Estimated by a model fitted to DFT

- polar orthorhombic hafnium(IV) oxide in Pca2<sub>1</sub>, #29, S-C pair (S<sub>O</sub>–C<sub>i</sub>): surrogate HSE06 (remark: shallow levels aren't counted) (0/2-) CTL above the VBM 3.87 eV
- 4H-SiC in P63mc, interstitial C next to interstitial Ni: ML-HSE06 binding energy of the complex (positive = bound) for p-type limit, E<sub>F</sub> = E<sub>v</sub> 0.05 eV
- wurtzite aluminium nitride, Sb-vacancy pair (Sb<sub>Al</sub>–V<sub>N</sub>): estimated HSE06 binding energy of the complex (positive = bound) for (Sb<sub>Al</sub>-V<sub>N</sub>)<sup>×</sup> from Sb<sub>Al</sub><sup>×</sup> + V<sub>N</sub><sup>×</sup> 2.89 eV
- theta-aluminum(III) oxide, Br-vacancy pair (Br<sub>O</sub>–V<sub>O</sub>): ML-predicted HSE06 binding energy of the complex (positive = bound) for (Br<sub>O</sub>-V<sub>O</sub>)′ from Br<sub>O</sub>′ + V<sub>O</sub><sup>×</sup> 1.24 eV